Surrogate-model predictions

compound, case, method, remark, result
monoclinic HfO2, Al_Hf–Mn_i center, ML-estimated HSE06 hybrid DFT, -, binding energy (positive if they attract) (Al_Hf(-1) + Mn_i(+3) → Al_Hf–Mn_i(+2)) 2.07 eV
α-Al2O3, As_O–Ta_Al center, ML-estimated HSE06 hybrid DFT, shallow levels aren't counted, transition level above valence band (+1/0) 5.45 eV